Estimated by a model fitted to DFT

Crystal  Method  Work of separation [J/m²]
Cmce CoGe2(111) deposited on Pm-3m ZrRu(111)  ML-estimated r2SCAN+rVV10  3.88